Surrogate-model predictions

ML-r2SCAN+rVV10 predicts that Al(111) covered by YZn(110) has a W_sep of 2.24 J/m².
ML-r2SCAN+rVV10 gives Cu₂SnTe₃(010) covered by Sb₂Te(0001) a W_sep of 0.26 J/m².
ML-r2SCAN+rVV10 gives Ge(100) covered by ZrGe₂(010) (remark: this method failed a lab check: work of separation) a W_sep of 1.87 J/m².
ML-r2SCAN+rVV10 predicts that Cu3Au(111) on VN(001) (rock salt structure) (remark: this method has passed no lab check, and failed one on pairs that react) has a W_sep of 1.66 J/m².